Machine-learning estimates, not calculations

compound, space group, case, functional, remark, result
bixbyite In2O3, Ia-3, Br on the O sublattice paired with As occupying one O site at nearest-neighbour distance, ML-estimated HSE06, shallow levels aren't counted, energy of the +4/+2 transition above the valence band top 1.27 eV
β-Ga2O3, -, antimony atom occupying a gallium site beside niobium in place of one gallium atom, estimated HSE06, shallow levels aren't counted, ε(+1/0) referenced to the valence band edge 3.58 eV
diamond cubic Si, -, Sb at a site normally held by Si in the first coordination shell of Pd occupying one Si site, ML-estimated HSE06, shallow levels aren't counted, (0/-1) level measured from the valence band maximum 1.01 eV
antiferrodistortive SrTiO3, -, Be_Ti-S_O pair, ML-estimated HSE06, shallow levels aren't counted, +2/0 level relative to the VBM 1.59 eV
wurtzite ZnO, -, Al on Zn's site next to interstitial Zn, ML-estimated HSE06, shallow levels aren't counted, ε(+3/+1) above the valence band maximum 2.34 eV
sphalerite ZnSe, -, vacancy on the Se sublattice directly beside Ti at a site normally held by Zn, ML-HSE06, shallow levels aren't counted, ε(+2/+1) − E_V 1.13 eV
anatase TiO2, I41/amd, vacant O site complexed with the vanadium interstitial, ML-estimated hybrid DFT (HSE06), shallow levels aren't counted, transition level above valence band (+5/+4) 2.51 eV
α-Al2O3, -, nearest-neighbor pair of interstitial Co and Hf at an Al site, ML-HSE06, shallow levels aren't counted, position of the +3/+2 level above the VBM 2.68 eV
h-BN, -, La at a site normally held by B as a nearest neighbour of Si occupying one B site, ML-estimated HSE06, shallow levels aren't counted, +1/0 level relative to the VBM 3.32 eV
InGaZnO4, P2/m, "Hf in place of one In atom beside Be at a Ga site, an ordered alloy", surrogate HSE06, shallow levels aren't counted, "+1/0 level, VBM-referenced 0.47 eV"
cubic Y2O3, Ia-3, complex of As occupying one O site and a single C atom replacing Y at nearest-neighbour separation, ML-estimated HSE06, shallow levels aren't counted, E(-2/-4) − E_VBM 5 eV
rhombohedral LaAlO3, -, first-neighbour pair formed by Si on the Al sublattice and Na at a site normally held by La, surrogate HSE06, shallow levels aren't counted, location of ε(+2/+1) above the valence band edge 0.06 eV
monoclinic ZrO2, P21/c, Ag on Zr's site next to B on Zr's site, estimated HSE06, shallow levels aren't counted, energy of the 0/-1 transition above the valence band top 1.03 eV
HfSiO4, I41/amd, complex of interstitial Be and interstitial H, estimated HSE06, shallow levels aren't counted, transition level for -1/-3 relative to the VBM 7.04 eV
"In0.5Ga0.5As, with In and Ga in alternate (001) planes (the real alloy is mostly random)", -, W replacing a Ga atom beside Cu on the In site, estimated HSE06, shallow levels aren't counted, ε(+1/0) − E_V 0.14 eV
zinc-blende GaP, -, Sr in place of one Ga atom beside a Be atom occupying a Ga site, ML-estimated HSE06, shallow levels aren't counted, 0/-1 charge-state transition energy above the VBM 0.39 eV